Estimated by a model fitted to DFT

With estimated r2SCAN+rVV10, we obtain for P6₃/mmc Ti₃AlC₂(0001) deposited on P3̄m1 MgO₂H₂(0001) (remark: this method failed a lab check: work of separation) a work per unit area to separate the interface into two free surfaces of 0.9 J/m2. Calculations on Pnma NiSi(001) deposited on Pna2₁ ZnGeN₂(100) with estimated r2SCAN+rVV10 (remark: this method failed a lab check: work of separation) yield a work per unit area to separate the interface into two free surfaces of 3.42 J/m2. With estimated r2SCAN+rVV10, we obtain for Pm3̄m HoMg(100) deposited on Fm3̄m LaP(100) (remark: this method failed a lab check: work of separation) a work per unit area to separate the interface into two free surfaces of 1.69 J/m2. Calculations on I4/mcm Zr₂Ni(211) deposited on P6/mmm NbAu₂(101̄0) with estimated r2SCAN+rVV10 yield a work per unit area to separate the interface into two free surfaces of 4.43 J/m2. With estimated r2SCAN+rVV10, we obtain for 4H SiC(101̄0) deposited on Imma BaPbO₃(110) a work per unit area to separate the interface into two free surfaces of 2.84 J/m2. With estimated r2SCAN+rVV10, we obtain for I4/mmm NbGa₃(112) deposited on Fm3̄m Ag(100) a work per unit area to separate the interface into two free surfaces of 2.12 J/m2. With estimated r2SCAN+rVV10, we obtain for P6₃mc CdSe(112̄0) deposited on Fm3̄m SrCl₂(110) a work per unit area to separate the interface into two free surfaces of 0.29 J/m2. With estimated r2SCAN+rVV10, we obtain for Fm3̄m Pd(111) deposited on I4₁/amd SrCu₂O₂(100) (remark: this method failed a lab check: work of separation) a work per unit area to separate the interface into two free surfaces of 1.76 J/m2.